Surrogate-model predictions

| compound | theory | work of separation (WoS) [J/m²] |
|---|---|---|
| CsCl-type YAg(110) on tetragonal Sn(110) | estimated r²SCAN+rVV10 | 2.03 |